| Crystal | Space group | System | Method | Remark | Result |
|---|---|---|---|---|---|
| AlxGa1−xN (x = 0.8125)/In0.1875Al0.5Ga0.3125N on AlN(0001) | - | - | ML-HSE06+SOC | this method failed a lab check | valence band offset E_v(Al0.8125Ga0.1875N) − E_v(In0.1875Al0.5Ga0.3125N) -0.7 eV |
| a-Ga9As17Te74 (at.%) | - | - | ML-r2SCAN+D3 | a learned potential made the glass | energy of formation (E_form) 0.0 eV atom⁻¹ |
| Ti(0001) on YOF(0001) (rhombohedral oxyfluoride structure) | - | - | ML-r2SCAN+rVV10 | this method failed a lab check | W_sep 0.9 J/m^2 |
| Nb(110) on VC(001) (rock salt structure) | - | - | ML-r2SCAN+rVV10 | this method failed a lab check | W_sep 4.0 J/m^2 |
| Sn5Hf3O16 | #5 | (110) surface plane, from the bulk band edges | ML-HSE06 | - | ionization potential (IP) 8.4 eV |
| ScBeKS3 | #63 | - | ML-r2SCAN | - | hole effective mass m_h* 0.7 m_e |
| Pt2AuSn6 | P-31m | - | ML-r2SCAN | - | plasma energy 5.0 eV |
| CaCu5-type YCo5(10-10) grown on tetragonal SrTiN2(001) | - | - | ML-r2SCAN+rVV10 | this method failed a lab check | W_sep 1.8 J/m^2 |
| CoYSi2 | #194 | - | ML-r2SCAN | - | predicted band-gap energy 0.0 eV |
| Ca3Li4P4 | #71 | Li monovacancy, in the growth that favours it most | ML-r2SCAN+rVV10 with HSE06 band edges | further charges may be stable | formation energy with the Fermi level at midgap 0.2 eV |
| YIr on CdSe(0001) | - | - | ML-r2SCAN | - | interface energy -0.8 J/m^2 |
| HfOs/SiGe(110) contact | - | - | ML-r2SCAN with HSE06 band edges | this method failed a lab check | barrier height Φ_Bn 0.5 eV |
| amorphous Si82Ge12Sr6 oxide | - | - | ML-r2SCAN with HSE06's shift | a learned potential made the glass; this method failed a lab check | predicted Tauc bandgap E_g 6.2 eV |
| KBr5 | #8 | - | ML-r2SCAN+rVV10 | - | predicted band-gap energy 1.8 eV |
| Sn2SrBa3 | #72 | (011) surface plane, from the bulk band edges | ML-r2SCAN | - | ionization potential (IP) 2.7 eV |
| Te | #152 | substitutional F dopant, in the growth that favours it most | ML-r2SCAN+rVV10 with HSE06 band edges | further charges may be stable | formation energy with the Fermi level at midgap 1.1 eV |